Values estimated by a neural network for possibly hypothetical materials (not simulated directly).

ML-r2SCAN predicts that tetragonal ZrAgGeSb (P4/nmm, no. 129) has a CIELAB lightness L* of 76.6.